Tl (0001) deposited on KCl (001) was studied in ML-r2SCAN+rVV10 with HSE06 band edges, where its electron barrier equals 2.54 eV.
Within ML-r2SCAN+rVV10, Fddd TiSi2(111) on R-3 MnTiO3(0001) (remark: this method failed a lab check) is found to have a work of separation of 0.92 J/m².